Rough figures, taken from calculations and perturbed at random.

Using approximate hybrid DFT (HSE06), we find that the association energy (n-type limit, EF = Ec, positive means attraction) for the Si_Hf–O_i pair in baddeleyite-type hafnium oxide (remark: some electrons of Si_Hf–O_i(-4) may be the host's own; Si_Hf–O_i(-4) may not be converged; some electrons of Si_Hf(-2) may be the host's own) is -0.12 eV.
As for the N_O–W_Hf pair in HZO (Pc, #7, chemically ordered alloy) (remark: a level of N_O–W_Hf may be missing), the association energy (N_O^{•} + W_Hf^{••} ⇌ (N_O–W_Hf)^{•••}, positive means attraction) with approximate hybrid DFT (HSE06) comes out at 0.6 eV.
Applied to the Al_Si–Na_i pair in silicon, approximate DFT (r2SCAN) gives the association energy (Al_Si′ + Na_i^{•} ⇌ (Al_Si–Na_i)^{×}, positive means attraction) as 0.36 eV.
Approximate hybrid DFT (HSE06) association energy (Fermi level at the host's own trapped hole's level, positive means attraction) for the F_O–O_i pair in HZO (Pc, #7, chemically ordered alloy) (remark: the host may rearrange around F_O–O_i(+2); the host may rearrange around O_i(+2)): -1.1 eV.
The approximate DFT (r2SCAN) value of the association energy (Mg_In′ + V_In^{•} ⇌ (Mg_In–V_In)^{×}, positive means attraction) for the Mg_In–V_In pair in bixbyite indium oxide (Ia-3, #206) (remark: the host may rearrange around v_In(+1)) is about 1.36 eV.
For the Hf_Al–V_O pair in rhombohedral lanthanum aluminate, the association energy (Hf_Al^{•} + V_O^{•} ⇌ (Hf_Al–V_O)^{••}, positive means attraction) at the approximate DFT (r2SCAN) level of theory is -0.70 eV.
